compound, space group, method, conduction-band effective mass [m0]
Ge6H14O9, C2/c, ML-r2SCAN+rVV10, 1.91